Estimates from a network trained on simulations for known or invented materials

compound & symmetry & theory & interband ε2 (0.5 eV) \\
\hline
Ba2Fe2Ge2V & C2/m, monoclinic & ML-r²SCAN & 23 \\
TaTi2V3Zn18Rh15 & P2/c, monoclinic & ML-r²SCAN & 62 \\